Estimates, from a fitted model

Table. ML-estimated electron affinity χ [eV].
GeH₅CBr₃N₂: 3.46
Ag₁.₆Rb₀.₄S: 3.48
PrAgSe₂: 4.20
MnNiS₂: 4.31
Cs2SnGeSe4: 2.67
RbPtCl3: 4.11
TeS₁.₉O₀.₁: 4.24
Sb1.25Cr0.75O3: 3.10